Predictions of a model fitted to DFT.

compound	space group	functional	remark	result
Rb2Sc2NpO6	C2/m	ML-r2SCAN+rVV10	-	conduction-band effective mass 8 m_0
amorphous Ta₀.₈Tm₀.₂O₂.₃/GaN heterojunction	-	ML-r2SCAN with hybrid band edges	a learned potential made the glass; this method failed a lab check; 4f levels left out	electron barrier height 1.4 eV
Y3Zn2SbS11	Cmmm	ML-HSE06 hybrid DFT	-	predicted energy band gap 1.2 eV
a-Ge-Se-Ba (35 at.% Se and 11 at.% Ba, balance Ge)	-	ML-r2SCAN+rVV10	a learned potential made the glass	E 42 GPa